Properties predicted by machine learning for real and hypothetical materials:

[ML-r²SCAN+U+rVV10] MnSe2O8 [C2/m, #12] (remark: without LO-TO splitting): highest zone-center phonon = 1017 cm-1